About these data: all values are estimated by a machine-learned model of the named method and are neither calculated nor measured. Some random noise has been added.

ML-r2SCAN work of separation (relaxed, with the impurity staying on whichever surface gives the lower energy) for Mo2C(111) (ζ-Fe2N structure) coated with RuAl(110), with C at 0.21 monolayer coverage at the boundary (remark: not checked against measurements): about 3.17 J/m2.
In this work, the dopant segregation energy (positive if the dopant prefers the semiconductor interior to every interface site) for the NbGe2/SiGe(110) interface with a single Mo interstitial (remark: an idealized interface) at the ML-r2SCAN level is about -2.7 eV.
ML-r2SCAN relaxed interfacial work of separation for Al2O3(0001) (corundum structure) covered first with 7.7 B atoms per square nanometre and then with Pt(111) (remark: not checked against measurements): 1.55 J/m2.
Estimated work of adhesion (energy per area to part the interface into relaxed surfaces, leaving the impurity where the energy is lower) for W(110) on WSi2(110) (molybdenum disilicide structure) with F at a coverage of 0.60 ML between them (remark: this method has passed no lab check, and failed one on pairs that react) (ML-r2SCAN+rVV10): 1.2 J/m².
ML-HSE06 puts the pair binding energy for an interstitial Pt atom and an extra C atom between lattice sites on neighbouring sites in germanium (remark: all defects neutral) at 1.0 eV.
For the 1NN complex of a single Sn atom replacing Si with an extra N atom between lattice sites in SiGe, ordered as zinc blende (the real alloy is random), the pair stabilization energy (energy saved by combining two neutral defects into a neutral complex) at the ML-HSE06 level of theory is 0.31 eV.
Going by ML-HSE06, the neutral complex binding energy for Pd substituting for Si immediately neighbouring interstitial Ni in silicon should be about 1.4 eV.
Modelling a substitutional Fe atom paired with the Ta interstitial at nearest-neighbour distance in Ge with ML-HSE06, one finds that the neutral-pair binding energy (positive when the pair is more stable than its separate neutral parts) is 2.90 eV.
With the ML-r2SCAN functional, the segregation energy per atom (most stable interface position minus a position inside the semiconductor) for Nb at an interstitial site at the junction of Nb (bcc) and Si(001) (remark: an idealized interface) works out to -2.53 eV.
For reference, the ML-r2SCAN interfacial segregation energy (energy at the preferred interface site, taking the semiconductor interior as zero) for an interstitial Zn atom placed at the Gd5Si3-on-Si(111) interface (remark: an idealized interface) is -2.6 eV.
Density functional theory with ML-r2SCAN puts the separation energy per unit area (after relaxation, impurity kept on the side that minimizes the energy) for an interface holding an amount of S equivalent to 1.00 ML between Cd(0001) and Al-ended aluminium diboride-type AlB2(0001) (remark: not checked against measurements) at 0.49 J/m².
What does ML-r2SCAN+rVV10 give for the work of separation (relaxed separated slabs minus the joined interface, per unit area, with the impurity on its preferred side) of the Nb(110)/LiTaO3(10-10) (lithium niobate structure) interface after the addition of an amount of F equivalent to 0.83 ML (remark: this method failed a lab check: a work of adhesion's change between two substrates)? 0.8 J/m².
If you need the neutral-pair binding energy for substitutional Ge on the Sr site next to an extra Co atom between lattice sites in tetragonal SrTiO3, ML-HSE06 gives about 2.09 eV.
The ML-HSE06 defect binding energy (pair and separate parts all uncharged, positive means bound) for the 1NN complex of an interstitial Cu atom with an interstitial Cl atom in Ge (Fd-3m) is 0.5 eV.
ML-HSE06 total association energy (energy released when the vacancy and all dopants come together, all species neutral) for the AlTeV complex in silicon: 4.5 eV.
